Compound	Symmetry	Case	Functional	Remark	Result
Si0.875Ge0.125/Si on Si0.59375Ge0.40625(001)	-	-	ML-HSE06+SOC	this method failed a lab check	valence-band offset (Si<sub>0.875</sub>Ge<sub>0.125</sub> minus Si) 0.06 eV
Be<sub>5</sub>Sb<sub>2</sub>Te<sub>4</sub>	I-4m2, tetragonal	H<sub>i</sub>	an ML model of the study of a defect (r2SCAN+rVV10, against HSE06's band edges)	further charges may be stable	ΔE<sub>f</sub> of the defect at midgap under optimal growth conditions for its formation 1.65 eV
Cd(0001)–AlN(11−20) interface	-	-	ML-r2SCAN+rVV10	this method failed a lab check	interfacial cleavage energy 0.90 J/m^2
RbIr2O6	Fd-3m	neutral O vacancy, O-rich	ML-r2SCAN	-	E<sub>form</sub> 1.37 eV
LuNdO<sub>18</sub>V<sub>6</sub>	I23, cubic	v<sub>V</sub>, optimal growth conditions for forming the defect	ML-r2SCAN with HSE06 band edges	further charges may be stable	energy of defect formation with the Fermi level at the gap centre 5.85 eV
Pt2Sn3 on Si(110)	-	-	ML-r2SCAN with HSE06 band edges	this method failed a lab check	E<sub>c</sub> − E<sub>F</sub> at the interface 0.71 eV
AlPtZr	P-62m, hexagonal	-	ML-r2SCAN	-	ΔH<sub>f</sub> -1.13 eV/atom
indium phosphide	F-43m, cubic	interstitial indium (In<sub>i</sub>) diffusion, ion charge: 3, path: the easiest	ML-r2SCAN on a learned potential's paths	-	diffusion barrier 0.87 eV
cubic TiW(100) [bcc (100)]/cubic Ag<sub>2</sub>MoO<sub>4</sub>(110) stack	-	-	ML-r2SCAN+rVV10	this method failed a lab check	work of separation (WoS) 4.04 J/m^2
β-Al0.75In0.25GaO3/β-Al0.75Ga1.25O3 on β-Al1.5In0.5O3(−201)	-	-	an ML model of a dielectric-dependent hybrid+SOC	this method failed a lab check	conduction-band offset (β-Al<sub>0.75</sub>Ga<sub>1.25</sub>O<sub>3</sub> minus β-Al<sub>0.75</sub>In<sub>0.25</sub>GaO<sub>3</sub>) 0.03 eV
Mo<sub>2</sub>Te<sub>6</sub>W	P4/mmm, tetragonal	-	ML-r2SCAN, quasi-harmonic to first order	-	direction-averaged linear expansion coefficient α<sub>L</sub>(300 K) computed with the r2SCAN functional 9.5 ×10⁻⁶ K⁻¹
amorphous Sr2P2O7 on GaN	-	-	ML-r2SCAN with hybrid band edges	a learned potential made the glass; this method failed a lab check	conduction-band offset (Sr<sub>2</sub>P<sub>2</sub>O<sub>7</sub> minus GaN) 3.16 eV
HfGa3 on Ge(110)	-	-	ML-r2SCAN	-	energy per unit interface area 0.96 J/m^2
C<sub>3</sub>Ni<sub>4</sub>SnSrV<sub>9</sub>	C2/m, monoclinic	-	ML-r2SCAN	-	estimated energy band gap 0.00 eV
(001)-oriented CuTeTl surface	P4/nmm, tetragonal	-	ML-r2SCAN+rVV10	-	valence band maximum below the vacuum level 3.37 eV
α-Co<sub>2</sub>Si(001) on an orthorhombic Cu<sub>3</sub>AsS<sub>4</sub>(010) substrate	-	-	ML-r2SCAN+rVV10 with HSE06 band edges	this method failed a lab check	E<sub>c</sub> − E<sub>F</sub> at the interface 0.45 eV
As<sub>10</sub>Ga<sub>4</sub>GeHg<sub>2</sub>SiTe<sub>3</sub>	R3, rhombohedral	-	ML-r2SCAN+rVV10	-	estimated energy band gap 0.67 eV
Re in Al at 450 K	-	-	ML-r2SCAN	-	grain-boundary segregation free energy ΔG<sub>seg</sub> -0.30 eV
AlGeLiN<sub>4</sub>Si	Pc, monoclinic	Li<sub>Al</sub>, optimal growth conditions for forming the defect	ML-r2SCAN with HSE06 band edges	further charges may be stable	energy of defect formation with the Fermi level at the gap centre 2.50 eV
Pnnm OsP2(101) on Fm-3m BaSe(100)	-	-	ML-r2SCAN+rVV10 with HSE06 band edges	-	valence-band offset (OsP<sub>2</sub> minus BaSe) 1.12 eV
GaAs0.3125P0.6875/In0.1875Ga0.8125P0.8125Sb0.1875 on In0.625Ga0.375P(110)	-	-	ML-HSE06+SOC	this method failed a lab check	conduction-band offset (In<sub>0.1875</sub>Ga<sub>0.8125</sub>P<sub>0.8125</sub>Sb<sub>0.1875</sub> minus GaAs<sub>0.3125</sub>P<sub>0.6875</sub>) 0.11 eV
CdLi<sub>2</sub>SnTe<sub>4</sub>	I-42m, tetragonal	-	ML-r2SCAN	-	ΔH<sub>f</sub> -0.66 eV/atom
Cr2S3	P-1	(001) surface, from the bulk band edges	ML-r2SCAN+rVV10	-	valence band maximum below the vacuum level 5.77 eV
GaAl2Sb3	Cc	Sr on Sb's site, in the growth that favours it most	ML-r2SCAN+rVV10 with HSE06 band edges	further charges may be stable	energy of defect formation with the Fermi level at the gap centre 2.81 eV
GaSb<sub>0.6875</sub>As<sub>0.3125</sub>/In<sub>0.1875</sub>Al<sub>0.8125</sub>As<sub>0.5</sub>P<sub>0.5</sub> heterostructure on GaSb(110)	-	-	ML-HSE06+SOC	this method failed a lab check	valence-band offset (GaAs<sub>0.3125</sub>Sb<sub>0.6875</sub> minus In<sub>0.1875</sub>Al<sub>0.8125</sub>As<sub>0.5</sub>P<sub>0.5</sub>) 0.81 eV
CaYSn2	P-3m1	(01-13) surface	ML-r2SCAN	-	work function φ 3.61 eV
(11-21)-oriented Au<sub>3</sub>C<sub>2</sub>Cr<sub>3</sub> surface	P-62m, hexagonal	-	an ML model of the study of adsorption in HSE06+D4 (starting from r2SCAN's structures)	-	energy of adsorption of oxygen from D4-corrected HSE06 -0.69 eV
LiCd2TmTe4	I-42m	neutral Li vacancy, Li-rich	ML-r2SCAN	-	E<sub>form</sub> 2.70 eV
ScMn6Ga6	P-3m1	-	ML-r2SCAN+rVV10	-	ΔH<sub>f</sub> -0.27 eV/atom
La<sub>2</sub>Ni<sub>3</sub> on an InP(001) substrate	-	-	ML-r2SCAN	-	energy per unit interface area -2.14 J/m^2
Pt<sub>2</sub>S<sub>6</sub>Sn	R3, rhombohedral	-	ML-r2SCAN+rVV10	-	bulk modulus B 44.6 GPa
rhombohedral MgPdF<sub>6</sub>(01-12)/cubic GeTe(110) stack	-	-	ML-r2SCAN+rVV10	this method failed a lab check	work of separation (WoS) 1.36 J/m^2